Estimates from a network trained on simulations for real and hypothetical materials.

SrLiP3PtO12 in P3m1 by ML-DFT (r2SCAN) -> hole effective mass mh* 5.3 mₑ
Mn2TiO7 in C2221 by ML-DFT (r2SCAN) -> G 60 GPa